Crystal	Symmetry	System	Method	Result
NiCdV4O12	P1	-	ML-r2SCAN+U and HSE06	max. longitudinal piezo coefficient d 3.2 pC/N
SrMgAgZn2	Imm2	-	ML-r2SCAN	DOS at the Fermi level 0.525 per eV per atom
Sr3Au2Ga3	Cm	-	ML-r2SCAN	mean interband ε″ (800–2500 nm) 33.4
AgPdAuO4	P-1	300 K	ML-r2SCAN	median MFP of heat-carrying phonons 26.0 nm
Ra2BP2F	Pnma	-	ML-r2SCAN	index of refraction (n) 2.28
Zn2SiS2	Pmn2_1	300 K	ML-r2SCAN	anharmonic phonon linewidth as a percentage of phonon frequency (weighted by heat capacity) 1.28
Li2InSbS4	Pmn2_1	-	ML-r2SCAN+rVV10	hole effective mass along [001] 1.49 m₀
AlPt2Te6	C2/c	-	ML-r2SCAN+U+rVV10	bulk modulus B 39 GPa
NiFeTe	R3m	-	ML-r2SCAN	crystal binding energy relative to isolated atoms 3.91 eV per atom
Pd6Pt3Ir	P2_1/m	-	ML-r2SCAN	maximum magnetic moment on an individual atom 0.43 Bohr magnetons
Sc2HfIr3	Cmmm	-	ML-r2SCAN	density of states at the Fermi level with spin-orbit coupling 0.439 per eV per atom
Sc5Ru	P4/mmm	-	ML-r2SCAN	reflectivity for light of wavelength 650 nm 48.6 %
NbCr4Ni	F-43m	-	ML-r2SCAN	net magnetic moment μ 0.001 μ_B/atom
VOs3BeB7	P6_3mc	-	ML-r2SCAN	ν 0.231
Al2CS	Pna2_1	-	ML-r2SCAN	B/G ratio 1.58
Y7Sb15Te3SO12	Fmm2	-	ML-r2SCAN	resistivity–mean free path product along the best axis 33.6 ×10⁻¹⁶ Ω m²